Formula; Functional; Remark; Mass per unit volume [g cm⁻³]
amorphous Sr50Si40Zr10 oxide; ML-r²SCAN+rVV10; a learned potential made the glass; 3.9
Se-Si-Ge-Ba glass (24 at.% Si, 21 at.% Ge and 10 at.% Ba, balance Se); ML-r²SCAN+rVV10; a learned potential made the glass; 4.2
amorphous Ge37Zn35Sb28 oxide; ML-r²SCAN+rVV10; a learned potential made the glass; 5.2
non-crystalline Zr-Y-W (30 at.% Y and 18 at.% W, balance Zr); ML-r²SCAN; a learned potential made the glass; 7.3
W-Mg-N glass (27 at.% Mg and 15 at.% N, balance W); ML-r²SCAN; a learned potential made the glass; 12.0
tantalum lanthanum hafnium oxide glass (Ta0.37La0.34Hf0.29O2.015); ML-r²SCAN+rVV10; a learned potential made the glass; 7.8
amorphous Co79B14Si7; ML-r²SCAN; a learned potential made the glass; 8.2
Mn-Se-Ga glass (46 at.% Se and 5 at.% Ga, balance Mn); ML-r²SCAN+rVV10; a learned potential made the glass; 5.1
amorphous Te35Bi29Ta18Nb18 oxide; ML-r²SCAN+rVV10; a learned potential made the glass; 6.6
non-crystalline Ta-Mg-Si (34 at.% Mg and 4 at.% Si, balance Ta); ML-r²SCAN; a learned potential made the glass; 10.6
Te-Si-As glass (35 at.% Si and 21 at.% As, balance Te); ML-r²SCAN+rVV10; a learned potential made the glass; 4.3
Al32.9Zr9.8O33.8N23.5 glass; ML-r²SCAN+rVV10; a learned potential made the glass; 3.8